All values below are estimates from a machine-learned model of what the named method would give, not calculations or measurements. Some random noise has been added.

The short answer is that the surrogate r2SCAN dopant segregation energy (positive if the dopant prefers the semiconductor interior to every interface site) for the lithium (bcc)/germanium (111) interface with the Mg_Ge substitutional defect (remark: an idealized interface) is -1.6 eV.
The surrogate r2SCAN functional places the bulk-to-interface transfer energy (dopant energy at the best interface site minus that in the semiconductor) for As occupying one Si site at the interface between NiGa and SiGe (001) (remark: an idealized interface) at -0.65 eV.
The surrogate r2SCAN value of the interfacial dopant segregation energy for the Mg-on-Si substitution where lanthanum monogermanide meets silicon (001) (remark: an idealized interface) is -2.21 eV.
This section concerns the Na interstitial located at the silicon (110)/YZn₃ boundary (remark: an idealized interface), whose segregation energy (minimum dopant energy over interface sites minus its energy within the semiconductor) in surrogate r2SCAN is about -1.0 eV.
For an interstitial Mo atom at the interface between Mo₃Ga and silicon (110) (remark: an idealized interface), the surrogate r2SCAN dopant segregation energy (best interface site relative to the semiconductor interior, negative if the interface is preferred) is about -3.0 eV.
If surrogate r2SCAN is used for Mo at an interstitial site at the junction of barium monogermanide (relaxed from COD 2311050) and silicon (001) (remark: an idealized interface), the resulting solute segregation energy (energy with the dopant at its preferred interface site less that with it in the semiconductor) is -0.7 eV.
For the Au_i defect at the junction of zinc and SiGe (001) (remark: an idealized interface), the bulk-to-interface segregation energy at the surrogate r2SCAN level of theory is -2.6 eV.
Based on surrogate r2SCAN, the interface segregation energy (referenced to the dopant inside the semiconductor, negative if the best interface site attracts it) for substitutional In on the Ge site at the germanium (001) face beneath a layer of Ca₅Si₃ (relaxed from COD 1525743) (remark: an idealized interface) is estimated at -0.6 eV.
Result for the HfMo₂/silicon (001) heterointerface hosting a substitutional Be atom (remark: an idealized interface), surrogate r2SCAN level, segregation energy (best interface site versus semiconductor bulk, negative values favour pile-up): about -2.06 eV.
For the Ni interstitial in the interfacial region of yttrium/silicon (110) (remark: an idealized interface), surrogate r2SCAN gives the interfacial segregation energy as -1.68 eV.
Result for the Nb_i defect placed at the a-Ta₀.₇Ga₀.₃O₂.₂-on-silicon (001) interface (remark: an idealized interface; a learned potential made the glass), surrogate r2SCAN level, dopant segregation energy (positive if the dopant prefers the semiconductor interior to every interface site): 0.09 eV.
We consider one Mg atom in place of a host Ge atom in the interfacial region of MoAl₅/germanium (111) (remark: an idealized interface), for which the surrogate r2SCAN segregation energy (negative when the best interface site is more stable than a site inside the semiconductor) is -1.9 eV.
For the minimum segregation energy (interface minus semiconductor interior, at the most favourable site) of Sb on a host lattice site at the buried interface of Ni₃Ge-covered silicon (111) (remark: an idealized interface), surrogate r2SCAN yields -0.8 eV.
System: the Ge-on-Si substitution at the interface of ditantalum boride (relaxed from COD 1511330) on silicon (110) (remark: an idealized interface); functional: surrogate r2SCAN; best-site segregation energy (interface minus semiconductor interior): 0.4 eV.
The short answer is that the surrogate r2SCAN segregation energy for ScAg (relaxed from COD 1509537) on silicon (110) with P on a host lattice site at the interface (remark: an idealized interface) is about -0.8 eV.
Note on hafnium on germanium (001) with the Te-on-Ge substitution at the interface (remark: an idealized interface): minimum segregation energy (interface minus semiconductor interior, at the most favourable site) with surrogate r2SCAN is about -2.13 eV.
For a system consisting of the a-Zn₀.₇Zr₀.₃O₁.₃/silicon (001) interface with an extra Nb atom between lattice sites (remark: an idealized interface; a learned potential made the glass), the surrogate r2SCAN segregation energy (final minus initial energy as the dopant leaves the semiconductor interior for the best interface site) is -0.79 eV.
The surrogate r2SCAN functional places the interfacial segregation energy (energy at the preferred interface site, taking the semiconductor interior as zero) for interstitial Cl at the interface of germanium (110) with an overlayer of Y₃Si₅ (remark: an idealized interface) at -4.4 eV.
